Estimates from a network trained on simulations (not first-principles results).

Q: What does ML-r²SCAN give for InZr3Ba12O24 in C2?
A: The predicted electronic band gap is 0.36 eV.